Estimated by a model fitted to DFT

Compound  Symmetry  Case  Method  Remark  Result
ZnTe  -  0 state of Se substituting Te and migrating via a Te vacancy, zinc-blende  ML-estimated HSE06  -  kinetic barrier to long-range diffusion 2.1 eV
bulk 2H-MoS2  -  Nb_Mo substitution paired with a vacant sulfur site  ML-estimated HSE06  -  energy released by the reaction Nb_Mo(-1) + v_S(0) → Nb_Mo–v_S(-1) 0.06 eV
wurtzite GaN  P63mc  nearest-neighbor pair of an oxygen atom at an interstitial site and a vacancy on the gallium site  ML-estimated HSE06  shallow levels aren't counted  transition level above valence band (+2/+1) 0.21 eV
fluorite CeO2  -  nearest-neighbour pair of C at a site normally held by Ce and La substituting for Ce  estimated HSE06  shallow levels aren't counted  thermodynamic +4/+3 level above the valence band 0.2 eV